# Learned estimates of DFT results for materials that may not exist

Formula	Functional	Remark	Electron Schottky barrier [eV]
monolayer PbI$_{2}$ contacted by Zn (10$\bar{1}$0)	ML-r2SCAN+rVV10 with HSE06 band edges	this method failed a lab check	0.01
monolayer PtSe$_{2}$ contacted by 1T-TaSe$_{2}$	ML-r2SCAN+rVV10 with HSE06 band edges	this method failed a lab check	0.86
monolayer SnSe contacted by PdBi$_{2}$	ML-r2SCAN+rVV10 with HSE06 band edges	this method failed a lab check	0.60
monolayer MoSSe (S side down) contacted by NbSe$_{2}$	ML-r2SCAN+rVV10 with HSE06 band edges	this method failed a lab check	1.18